A fitted model's guesses for materials that may not exist (not simulated directly):

We ran ML-r2SCAN on the InGaP2 (110)/NbZn3 interface and found that its γ_int is 0.84 J/m2.

When Pd on ZnO(000-1) is calculated with ML-r2SCAN, the γ_int is 1.36 J/m2.

We ran ML-r2SCAN on the CdSe (000-1)/Ti2In5 interface and found that its γ_int is 0.29 J/m2.

We ran ML-r2SCAN on the AlAs (110)/Ti3Pd5 interface and found that its γ_int is 0.50 J/m2.

We ran ML-r2SCAN on the 3C-SiC (110)/PdCoO2 interface and found that its γ_int is -2.03 J/m2.

We ran ML-r2SCAN on ZrOs2 on GaAs(001) and found that its γ_int is 0.60 J/m2.

We ran ML-r2SCAN on the InAlAs2 (110)/SrSi interface and found that its γ_int is -0.51 J/m2.

When Ti5Sn3 on GaN(000-1) is calculated with ML-r2SCAN, the γ_int is -0.13 J/m2.

When the In2AsP (110)/MgAu interface is calculated with ML-r2SCAN, the γ_int is 0.54 J/m2.

When the GaSb (110)/ZrB12 interface is calculated with ML-r2SCAN, the γ_int is 1.39 J/m2.

We ran ML-r2SCAN on the c-BN (110)/TaIr interface and found that its γ_int is 3.93 J/m2.

When the β-Ga2O3 (100)/TiCu interface is calculated with ML-r2SCAN, the γ_int is -3.02 J/m2.

We ran ML-r2SCAN on the AlN (10-10)/Ag3In interface and found that its γ_int is 1.95 J/m2.

When the AlN (0001)/HfAl3 interface is calculated with ML-r2SCAN, the γ_int is 1.94 J/m2.

We ran ML-r2SCAN on the BP (001)/IrSn interface and found that its γ_int is 0.95 J/m2.

We ran ML-r2SCAN on ErS on AlN(10-10) and found that its γ_int is 1.34 J/m2.